Fm-3m LaS(100) on P42/mnm SnO2(101), fit 3 by ML-r2SCAN+rVV10 with HSE06 band edges (remark: this method failed a lab check) -> barrier height ΦBn -0.40 eV
ScPSe3S (P-1), Se vacancy, in the growth that favours it most by ML-r2SCAN+rVV10 with HSE06 band edges (remark: further charges may be stable) -> defect formation energy at mid-gap 1.07 eV
film of Ta(110) on MgCO3(10−14) by ML-r2SCAN+rVV10 with HSE06 band edges -> barrier height ΦBn 2.25 eV
glassy Si22.1Ba6.2La5.1Zr2.9O63.8 by ML-r2SCAN+rVV10 (remark: a learned potential made the glass) -> ΔEf -3.23 eV/atom
glassy Ta16.7La13.1Ti2.9O67.3 by ML-r2SCAN+rVV10 (remark: a learned potential made the glass) -> Young's modulus 87 GPa
glassy Hf25.7Al4.1Zr2.7Lu1.7O65.7 by ML-r2SCAN with HSE06's shift (remark: a learned potential made the glass; this method failed a lab check) -> predicted optical gap E_opt from Tauc extrapolation 5.45 eV
BiTh2Zn5 (#136) by ML-r2SCAN -> heat of formation -0.32 eV/atom
SrGe4O9 (#5), diffusion of interstitial germanium, ion charge: 2, path: the easiest by ML-HSE06 on a learned potential's paths -> activation barrier for hopping 1.08 eV
AlRb3Cs6As4 (#194) by ML-HSE06 -> predicted band gap 0.96 eV
Zn5CoW3(106) surface (#38) by ML-r2SCAN -> surface energy γ 1.99 J/m2
Pt3SrO6 (#71) by ML-HSE06 -> predicted band gap 0.06 eV
CdSe (#87) by ML-HSE06 -> predicted band gap 1.75 eV